Formula & Theory & Remark & WF_eff [eV] \\
\hline
Pt3Hf on amorphous Al2O3 & ML-r²SCAN & a learned potential made the glass; this method failed a lab check & 4.8 \\